Estimated by a model fitted to DFT

With ML-estimated HSE06, we obtain for I on O's site next to Zr on Hf's site in HfO2 (Pca21) an energy released by the reaction I_O(+5) + Zr_Hf(0) → I_O–Zr_Hf(+5) of 0.11 eV.